Estimates for ideal, clean interfaces

* P-3m1 MgI2(0001) on R-3m BaSiF6(10-10): ML-estimated r2SCAN+rVV10 work of separation W_sep 0.15 J/m^2
* AlB2-type YbSi2 (11-20)/apatite Ca5P3O12F (11-20): ML-estimated r2SCAN+rVV10 (remark: this method failed a lab check: work of separation) work of separation W_sep 0.96 J/m^2